{"compound": "scandium zirconate (Sc₄Zr₃O₁₂)", "space_group": "P1", "system": "at 300 K", "method": "ML-r2SCAN", "isotopically pure lattice thermal conductivity [W/(m K)]": 2.84}
{"compound": "K2SrTa6Cl18", "space_group": "R-3", "method": "ML-r2SCAN", "hole mass [m_e]": 7.3}
{"compound": "(100)-oriented rock-salt scandium monoxide surface", "method": "an ML model of the study of adsorption in HSE06+D4 (starting from r2SCAN's structures)", "adsorption energy of COOH by HSE06+D4 [eV]": -2.90}
{"compound": "Zr₃NbZn₄", "space_group": "I4/mmm", "method": "ML-r2SCAN", "energy of formation [eV/atom]": -0.22}
{"compound": "(10-11)-oriented V₉Zn₂Ge₂Ru₆Au₁₈ surface", "space_group": "P-6m2", "method": "ML-r2SCAN", "adsorption energy of O by r2SCAN [eV]": -1.14}
{"compound": "Bi₂Te₃ monolayer supported on NbC(100)", "method": "ML-r2SCAN+rVV10 with HSE06 band edges", "remark": "this method failed a lab check", "electron barrier [eV]": -0.86}
{"compound": "Sr2Ca6EuSb4As2", "space_group": "P63/m", "system": "(10-11) surface, from the bulk band edges", "method": "ML-HSE06", "ionization energy [eV]": 3.07}
{"compound": "monolayer GaS on NiTe2", "method": "ML-r2SCAN+rVV10", "unrelaxed work of separation [J/m²]": 0.24}
{"compound": "zinc tetraphosphide (ZnP₄)", "space_group": "P4₁2₁2", "system": "S-on-P substitution (SP)", "method": "ML-HSE06", "remark": "further charges may be stable", "transition level above valence band (+1/0) [eV]": 1.19}
{"compound": "B₈O", "space_group": "C2/m", "system": "at 300 K", "method": "ML-r2SCAN", "isotopically pure lattice thermal conductivity [W/(m K)]": 134}
{"compound": "Si₅₄Sb₁₆Te₃₀ glass", "method": "ML-r2SCAN+rVV10", "remark": "a learned potential made the glass", "density [g/cm³]": 4.22}
{"compound": "fcc gold", "system": "Ni in dilute solid solution", "method": "ML-r2SCAN", "heat of solution from its element [eV]": 0.54}
{"compound": "RbIr₂B₂", "space_group": "I4/mmm", "method": "ML-r2SCAN+rVV10", "energy of formation [eV/atom]": -0.24}
{"compound": "film of orthorhombic Cr₃C₂(100) on rhombohedral GaS(0001)", "method": "ML-r2SCAN+rVV10 with HSE06 band edges", "remark": "this method failed a lab check", "electron barrier [eV]": 0.76}
{"compound": "LuOI (2L)", "method": "ML-r2SCAN+rVV10", "remark": "this method failed a lab check", "work of separation [J/m²]": 0.265}
{"compound": "TiMoN2", "space_group": "R-3m", "method": "ML-r2SCAN", "predicted band gap [eV]": 0.00}